compound & method & remark & Young's modulus E [GPa] \\
\hline
non-crystalline Se-Zn-As-Sb (26 at.% Zn, 16 at.% As and 4 at.% Sb, balance Se) & ML-r2SCAN+rVV10 & a learned potential made the glass & 27 \\